La₃NiGaSe₇ (#173)
functional: ML-r2SCAN
ν: 0.297

Ca₂TeMo₂H₃I₃ (#4)
functional: ML-r2SCAN shifted to the HSE06 gap
Abbe number (ν_d): 8.4